Surrogate-model predictions

We ran ML-HSE06 on a nearest-neighbor pair of an extra, interstitial N atom and Si on the Al site in corundum (Al2O3) and found that its complex binding energy, Si_Al(-1) + N_i(-1) → Si_Al–N_i(-2) is 1.1 eV.
When tantalum at a lanthanum site beside substitutional nitrogen on the oxygen sublattice in hexagonal La2O3 is calculated with estimated HSE06, the binding energy of the neutral pair is 2.84 eV.
When the Ni_Ga-Na_i pair in wurtzite GaN (P63mc) is calculated with surrogate HSE06, the binding energy of the +1 complex is 0.15 eV.
When a complex of Ta on the C site and a Cl atom at an interstitial site in 4H-SiC is calculated with ML-predicted HSE06, the binding energy (positive if they attract) (Ta_C(0) + Cl_i(-1) → Ta_C–Cl_i(-1)) is 1 eV.
We ran estimated HSE06 on a complex of Mg at a Zr site and a Na_i interstitial in monoclinic ZrO2 and found that its pair binding energy at total charge -1 is 1.07 eV.
When one Si atom in place of a host B atom and W at a site normally held by B on neighbouring sites in hexagonal BN is calculated with estimated HSE06, the binding energy (positive if they attract) (Si_B(-1) + W_B(0) → Si_B–W_B(-1)) is 1.31 eV.
We ran ML-HSE06 on the 1NN complex of Na on the W sublattice with the Mo_W substitutional defect in bulk 2H-WSe2 and found that its equilibrium binding energy at the valence band's top is 0.12 eV.
When a complex of Li at an interstitial site and Se occupying one Si site at nearest-neighbour separation in Si-I is calculated with surrogate HSE06, the binding energy (positive if they attract) (Se_Si(0) + Li_i(+1) + e⁻ → Se_Si–Li_i(0)) is 0.54 eV.